Properties predicted by machine learning (not calculations).

Task: estimate the ML-r²SCAN+rVV10 result for C24H30N4NiO2 (Ima2).
Answer: electron effective mass m* 10.4 m_0

Q: What does an ML model of a dielectric-dependent hybrid + spin-orbit coupling give for the PbTiO₃/PbTi₀.₅Zr₀.₅O₃ heterojunction, coherently strained to (001)-oriented SrTiO₃ (remark: this method failed a lab check)?
A: The electron barrier from PbTiO₃ into PbZr₀.₅Ti₀.₅O₃ is 0.59 eV.

Q: What does ML-r²SCAN on a learned potential's paths give for Ba vacancy migration in BaHfP₂ (P4/nmm) (path: the easiest)?
A: The migration barrier is 1.17 eV.

Task: estimate the ML-r²SCAN on a learned potential's paths result for Mg migration by the vacancy mechanism in Mg2Au9 (C2/m) (path: the easiest).
Answer: migration barrier 1.12 eV

Task: estimate the ML-r²SCAN result for the interface between VNi₂ and BeTe(001).
Answer: interface energy per unit area 1.40 J m⁻²

Q: What does ML-HSE06 give for ordered Al₂Se₂.₅S₀.₅ (P2₁2₁2)?
A: The estimated energy gap is 2.92 eV.

Q: What does ML-HSE06 + spin-orbit coupling give for the Ge₀.₉₃₇₅Si₀.₀₆₂₅/Ge₀.₀₆₂₅Si₀.₉₃₇₅ heterojunction, coherently strained to (001)-oriented Si₀.₁₈₇₅Ge₀.₈₁₂₅ (remark: this method failed a lab check)?
A: The electron barrier from Si₀.₀₆₂₅Ge₀.₉₃₇₅ into Si₀.₉₃₇₅Ge₀.₀₆₂₅ is -0.71 eV.

Task: estimate the ML-r²SCAN and r²SCAN+rVV10 result for K₂NbCl₆ (potassium hexachloroniobate(IV)) (P4/mnc).
Answer: εs 7.5

Q: What does ML-r²SCAN+rVV10 with HSE06 band edges give for L-Mg₂NF(101) deposited on cubic Y₂Ti₂O₇(100)?
A: The hole barrier from Mg₂NF into Y₂Ti₂O₇ is 1.96 eV.

Q: What does ML-r²SCAN+rVV10 give for bilayer NiF₄ (remark: this method failed a lab check)?
A: The separation work is 0.284 J m⁻².

Task: estimate the ML-r²SCAN+rVV10 and PBEsol result for KGd₂CuSe₄ (Cmcm).
Answer: ion-clamped dielectric constant 8.02

Q: What does ML-r²SCAN+rVV10 give for the (100) face of NaBS₂ (sodium metathioborate) (P4₁)?
A: The ionization potential is 5.51 eV.

Task: estimate the ML model of the study of adsorption in HSE06+D4 (starting from r²SCAN's structures) result for the (112) surface of LaPtAl2 (Cmcm).
Answer: HSE06+D4 adsorption energy of hydrogen -0.76 eV

Q: What does ML-r²SCAN+rVV10 give for CsTaP₂ (C2/c) (remark: without LO-TO splitting)?
A: The highest-frequency Γ mode without LO–TO splitting is 461 cm^-1.

Task: estimate the ML-r²SCAN result for the (001) surface of Ni3Ir4 (P-421m).
Answer: ΔE_O* (r2SCAN) 0.00 eV

Task: estimate the ML-r²SCAN result for In₃As₂Rh₃O₁₄ (P2₁2₁2₁).
Answer: r2SCAN electronic dielectric constant 5.98

Task: estimate the ML-r²SCAN+rVV10 result for a neutral Mg vacancy defect in Mg₄Po₃S (Pmm2) (μ_Mg at the Mg-rich limit).
Answer: defect formation enthalpy ΔHf 3.22 eV

Q: What does ML-r²SCAN+rVV10 give for amorphous Si₀.₄₃Ba₀.₃₉Zr₀.₁₈OxNy (N/(N+O) = 0.14) (remark: a learned potential made the glass)?
A: The mass density ρm is 4.41 g/cc.

Task: estimate the ML-r²SCAN result for the Ag(Y) alloy at 650 K.
Answer: free energy change per solute atom on segregation from the bulk to grain boundaries -0.39 eV

Task: estimate the ML-r²SCAN result for Ac₄TiV₈Rh₃ (P3m1).
Answer: estimated energy gap 0.00 eV

Task: estimate the ML-r²SCAN+rVV10 result for amorphous As₁₃Ge₂₇Se₃₀Sn₃₀ (remark: a learned potential made the glass).
Answer: mass density ρm 5.41 g/cc

Task: estimate the ML-r²SCAN result for the Cu–Ge antisite pair in MnCuGe₂ (I4/mmm) (charge: 0).
Answer: defect formation energy E_form of a closely spaced antisite pair 0.80 eV

Task: estimate the ML-HSE06 result for a (110)-oriented Ba₆Sr₄Si₂Ge₃O₂₀ surface (C2/c) (from the bulk band edges).
Answer: ionization potential 5.66 eV

Task: estimate the ML-r²SCAN with HSE06's shift result for amorphous Ge9Ag6Te85 (remark: a learned potential made the glass; this method failed a lab check).
Answer: estimated Tauc gap energy ET 0.39 eV

Q: What does ML-RPBE give for a (120)-oriented GaPdSe₃ surface (Pmn2₁)?
A: The E_ads(H) from RPBE is -0.02 eV.

Task: estimate the ML-r²SCAN+rVV10 with HSE06 band edges result for an Ag vacancy defect in Ag₃SbTe₂S₂ (C2) (remark: further charges may be stable).
Answer: (0/−) thermodynamic transition level above the valence band edge 0.04 eV

Task: estimate the ML-r²SCAN result for a (001)-oriented TmMgNi₂ surface (Pnma).
Answer: ΔE_O* (r2SCAN) -2.11 eV

Q: What does ML-r²SCAN+rVV10 with HSE06 band edges give for trigonal BaSb₂O₆(101̄2) deposited on orthorhombic BaZnOS(010)?
A: The hole barrier from BaSb₂O₆ into BaZnOS is -2.17 eV.

Task: estimate the ML-HSE06 result for a Nb vacancy defect in wolframite-type gallium orthoniobate (remark: further charges may be stable).
Answer: (0/−) thermodynamic transition level above the valence band edge 2.11 eV

Task: estimate the ML-r²SCAN result for Li3P3S10 (Cmcm).
Answer: κL (avg., isotopically pure, 300 K, r2SCAN-BTE) 1.10 W m-1 K-1

Q: What does ML-HSE06 give for the (101̄2) face of CdSe (cadmium(II) selenide) (P6₃mc) (from the bulk band edges)?
A: The ionization potential is 6.35 eV.

Q: What does ML-r²SCAN and HSE06 give for NdAlO₃ (neodymium aluminum oxide) (Pm3̄m)?
A: The εs is 36.0.